AlGeTe [P63mc, #186]; ML-HSE06; predicted bandgap energy 1.1 eV
BiBH4 [P42/nmc, #137]; ML-DD-r²SCANH with spin-orbit coupling; predicted bandgap energy 2.4 eV
AlInSr2O5 [P4332, #212]; ML-evGW0; predicted bandgap energy 4.8 eV
GaLuS3 [P61, #169]; ML-DD-r²SCANH with spin-orbit coupling; predicted bandgap energy 3.7 eV
CaBO3 [R-3c, #167]; ML-HSE06; predicted bandgap energy 0.1 eV
CaHgTi2O6 [P42212]; ML-HSE06; predicted bandgap energy 3.4 eV
AlTaMg2O6 [R3, #146]; ML-HSE06; predicted bandgap energy 6.0 eV
AcKCs2Cl6 [P-42m, #111]; ML-HSE06+D3; predicted bandgap energy 6.5 eV
Sc4MgTe4S4 [Cmmm, #65]; ML-HSE06; predicted bandgap energy 0.2 eV
Ni2ZrCa2Sr4O11 [P21, #4]; ML-HSE06; predicted bandgap energy 2.2 eV
ScPmO3 [Pnma, #62]; ML-DD-RSH-CAM with spin-orbit coupling (remark: 4f levels left out); predicted bandgap energy 7.4 eV
RaH4S3 [Pmc21, #26]; ML-HSE06; predicted bandgap energy 4.8 eV